Within ML-r2SCAN with HSE06 band edges, the GaN(10-10)–TiRu interface (remark: this method failed a lab check) is found to have an electron barrier of 0.6 eV. the AlSb(001)–HfMo2 interface was studied in ML-r2SCAN with HSE06 band edges (remark: this method failed a lab check), where its electron barrier equals 0.9 eV. the 4H-SiC(000-1)–In interface was studied in ML-r2SCAN with HSE06 band edges (remark: this method failed a lab check), where its electron barrier equals 2.6 eV. Within ML-r2SCAN with HSE06 band edges, NiSi2 on 3C-SiC(001) (remark: this method failed a lab check) is found to have an electron barrier of 0.4 eV. Within ML-r2SCAN with HSE06 band edges, RhBi on AlGaAs2(001) (remark: this method failed a lab check) is found to have an electron barrier of 1.0 eV. the N-terminated diamond(110)–AuGa interface was studied in ML-r2SCAN with HSE06 band edges (remark: this method failed a lab check), where its electron barrier equals 2.2 eV. WN on β-Ga2O3(100) was studied in ML-r2SCAN with HSE06 band edges (remark: this method failed a lab check), where its electron barrier equals 0.4 eV. Within ML-r2SCAN with HSE06 band edges, WIr on GaN(000-1) (remark: this method failed a lab check) is found to have an electron barrier of 1.3 eV. Within ML-r2SCAN with HSE06 band edges, the diamond(110)–ScAl3 interface (remark: this method failed a lab check) is found to have an electron barrier of 4.3 eV. Within ML-r2SCAN with HSE06 band edges, the AlGaN2(000-1)–RhGe interface (remark: this method failed a lab check) is found to have an electron barrier of 2.2 eV. the InAlAs2(001)–LaZn4 interface was studied in ML-r2SCAN with HSE06 band edges (remark: this method failed a lab check), where its electron barrier equals 0.3 eV. Within ML-r2SCAN with HSE06 band edges, PdSn on Ge(111) (remark: this method failed a lab check) is found to have an electron barrier of 0.7 eV. Within ML-r2SCAN with HSE06 band edges, ScNi2 on Si(001), with segregated Sc (remark: this method failed a lab check) is found to have an electron barrier of 0.3 eV. HfNi2Si2 on Si(111) was studied in ML-r2SCAN with HSE06 band edges (remark: this method failed a lab check), where its electron barrier equals 0.5 eV. Within ML-r2SCAN with HSE06 band edges, the GaN(10-10)–VPd2 interface (remark: this method failed a lab check) is found to have an electron barrier of 0.9 eV. the BP(110)–HfRh interface was studied in ML-r2SCAN with HSE06 band edges (remark: this method failed a lab check), where its electron barrier equals 1.3 eV.